Surrogate-model predictions

1. monoclinic HfO2 (P21/c), Zr on the Hf sublattice with Nb on the Hf sublattice as its nearest neighbour: surrogate HSE06 binding energy, neutral complex from neutral partners 0 eV